Machine-learning estimates, not calculations

{"formula": "zincblende ZnSe", "sg": "F-43m, no. 216", "case": "complex formed by substitutional Si on the Zn site and interstitial H (Si_{Zn}–H_{i})", "xc": "ML-predicted hybrid DFT (HSE06)", "remark": "shallow levels aren't counted", "(+3/+1) defect level below the bottom of the conduction band [eV]": 1.82}
{"formula": "4H-SiC", "sg": "P63mc", "case": "Hf on Si's site next to Sc on Si's site", "xc": "ML-estimated hybrid DFT (HSE06)", "complex binding energy (isolated defects minus complex) for (Hf_{Si}–Sc_{Si})× formed from Hf_{Si}× + Sc_{Si}× [eV]": 0}
{"formula": "zinc-blende GaAs", "sg": "F-43m", "case": "Fe on Ga's site next to Si on As's site", "xc": "surrogate hybrid DFT (HSE06)", "complex binding energy (isolated defects minus complex) for neutral pair from neutral constituents [eV]": 0.28}
{"formula": "BAs", "sg": "F-43m", "case": "Hf migration by the vacancy mechanism, zinc-blende, on B's site, paired with a vacancy of B, charge +1", "xc": "ML-predicted hybrid DFT (HSE06)", "migration barrier [eV]": 3.97}